# Neural-network predictions for real and hypothetical materials

ML-DFT (r2SCAN) run on K5AgI4 (Cm) finished: mean electron effective mass = 0.81 m_e